Estimated by a model fitted to DFT

Task: estimate the estimated HSE06 result for Sn on Hf's site next to interstitial O in HfO2 in Pca21 (remark: shallow levels aren't counted).
Answer: transition level below conduction band (0/-2) 3.77 eV

Q: What does surrogate HSE06 give for the aluminum–fluorine complex (Al_Si–F_Si) in zinc blende SiGe (an ordered alloy) (remark: shallow levels aren't counted)?
A: The transition level below conduction band (+2/+1) is 0.81 eV.

Task: estimate the ML-HSE06 result for the selenium–tin complex (Se_O–Sn_Ga) in β-Ga₂O₃ in C2/m (remark: shallow levels aren't counted).
Answer: transition level below conduction band (+5/+3) 3.82 eV

Q: What does estimated HSE06 give for the cadmium–fluorine complex (Cd_B–F_N) in BN in F4̄3m (remark: shallow levels aren't counted)?
A: The transition level below conduction band (+1/0) is 1.7 eV.

Q: What does estimated HSE06 give for the sodium–silicon complex (Na_Ga–Si_In) in CuAu-I ordered InGaAs₂ (an ordered alloy) (remark: shallow levels aren't counted)?
A: The transition level below conduction band (0/-1) is 0.55 eV.

Task: estimate the estimated HSE06 result for the iodine–strontium complex (I_O–Sr_Hf) in hafnon (HfSiO₄) (remark: shallow levels aren't counted).
Answer: transition level below conduction band (+3/+1) 6.72 eV

Task: estimate the ML-estimated HSE06 result for Na on Ca's site next to interstitial Cu in CaF2 in Fm-3m (remark: shallow levels aren't counted).
Answer: transition level below conduction band (+1/0) 5.58 eV

Q: What does ML-predicted HSE06 give for the sodium–titanium complex (Na_Si–Ti_Si) in beta-Si₃N₄ (remark: shallow levels aren't counted)?
A: The transition level below conduction band (-1/-2) is 3.56 eV.

Q: What does ML-HSE06 give for a pair made of an interstitial potassium atom and an interstitial vanadium atom in GaN (remark: shallow levels aren't counted)?
A: The transition level below conduction band (+1/0) is 0.06 eV.

Task: estimate the ML-estimated HSE06 result for the iron–indium complex (Fe_Hf–In_Zr) in HfZrO₄ in Pc (an ordered alloy) (remark: shallow levels aren't counted).
Answer: transition level below conduction band (0/-1) 4.6 eV

Task: estimate the ML-HSE06 result for the silver–boron complex (Ag_Ga–B_Ga) in GaP (remark: shallow levels aren't counted).
Answer: transition level below conduction band (-1/-2) 1.33 eV

Task: estimate the ML-HSE06 result for the tin–nitrogen complex (Sn_C–Nᵢ) in 4H-SiC in P6₃mc (remark: shallow levels aren't counted).
Answer: transition level below conduction band (+1/0) 1.56 eV